Estimates for ideal, clean interfaces

Crystal & Theory & Work of separation W$_{sep}$ [J m-2] \\
\hline
film of Bi$_2$MgO$_6$(100) on KI(100) & estimated r2SCAN+rVV10 & 0.47 \\
film of polar orthorhombic ZrO$_2$(110) on cubic HfO$_2$(110) & estimated r2SCAN+rVV10 & 3.62 \\